# Values estimated by a neural network

Calculations on TaP (I41md) with ML-r2SCAN yield an average elastic wave velocity vm of 3.8 km/s.
With ML-r2SCAN, we obtain for Nb2Zn2Pd5 (P-1) an average elastic wave velocity vm of 2.6 km/s.